Estimates for ideal, clean interfaces

ML-predicted r2SCAN+rVV10 gives Im-3m W(110) on P4/mcc TaTe4(100) a work of separation of 1.82 J/m². ML-predicted r2SCAN+rVV10 predicts that a film of orthorhombic zirconium monosilicide (001) on β-BiF₃(101) (remark: this method failed a lab check: work of separation) has a work of separation of 1.75 J/m².